These calculated values have been blurred a little, so none is exact.

As for the vacancy–Lu complex (Va_{O}–Lu_{Hf}) in baddeleyite-type HfO2, the binding energy (positive if they attract) (Fermi level at mid-gap) with approximate HSE06 comes out at 0.66 eV.
Approximate HSE06 predicts the binding energy (positive if they attract) (Hf_La(+1) + N_O(+4) → Hf_La–N_O(+5)) for the N–Hf complex (N_{O}–Hf_{La}) in hexagonal La2O3 (remark: Hf_La–N_O(+5) may not be converged; N_O(+4) may not be converged) to be about 0.53 eV.
What does approximate HSE06 give for the binding energy (positive if they attract) (N_O(0) + v_O(+2) → N_O–v_O(+2)) of the vacancy–N complex (Va_{O}–N_{O}) in β-Ga2O3? 0.0 eV.
The binding energy (positive if they attract) (Al_C(0) + N_C(+1) → Al_C–N_C(+1)) that approximate r²SCAN assigns to the N–Al complex (N_{C}–Al_{C}) in C (Fd-3m, no. 227) is about 2.67 eV.
The approximate HSE06 functional places the binding energy (positive if they attract) (P_Si(+1) + v_C(-2) → P_Si–v_C(-1)) for P on Si's site next to a vacancy of C in 4H-SiC (P63mc) at 2.2 eV.
The binding energy (positive if they attract) (Fermi level at the valence band's top) for the Hf–C complex (Hf_{Al}–C_{Al}) in α-Al2O3 (R-3c, no. 167), according to approximate HSE06, is about -0.22 eV.
For the binding energy (positive if they attract) (Fermi level at the conduction band's bottom) of the Se–Se complex (Se_{Si}–Se_{Si}) in diamond cubic Si, approximate HSE06 yields about 1.30 eV.
Approximate HSE06 predicts the binding energy (positive if they attract) (Fermi level at mid-gap) for the Ta–C complex (Ta_{Hf}–C_{O}) in monoclinic HfO2 to be about 0.8 eV.
For the H–Si complex (H_{i}–Si_{C}) in cubic diamond (C), the binding energy (positive if they attract) (Si_C(0) + H_i(-1) → Si_C–H_i(-1)) expected from approximate HSE06 is 0.09 eV.
If approximate HSE06 is used for the H–N complex (H_{i}–N_{O}) in low quartz (SiO2), the resulting binding energy (positive if they attract) (N_O(-1) + H_i(+1) → N_O–H_i(0)) is 3.4 eV.
Question: For the H–Si complex (H_{i}–Si_{Ge}) in hexagonal GeO2, what is the binding energy (positive if they attract) (Si_Ge(0) + H_i(+1) → Si_Ge–H_i(+1)) in approximate PBE0? Answer: about -0.36 eV.
The approximate PBE0 binding energy (positive if they attract) (F_i(-1) + F_i(-1) → F_i–F_i(-2)) for the F–F complex (F_{i}–F_{i}) in bixbyite In2O3 (remark: F_i–F_i can rearrange into a lower defect; F_i can rearrange into a lower defect) is about -0.49 eV.
The binding energy (positive if they attract) (v_O(+2) + H_i(+1) → v_O–H_i(+3)) for the H–vacancy complex (H_{i}–Va_{O}) in baddeleyite-type HfO2, according to approximate HSE06, is about -0.1 eV.
The approximate HSE06 value of the binding energy (positive if they attract) (Fermi level at the host's own trapped hole's level) for the Cu–Sc complex (Cu_{i}–Sc_{Hf}) in monoclinic HfO2 (remark: the host may rearrange around Sc_Hf(+1)) is about 0.71 eV.
